Surrogate-model predictions

ML-r2SCAN run on 4H-SiC, Co_int, q = +2 finished: energy barrier for diffusion (excluding formation) = 2.33 eV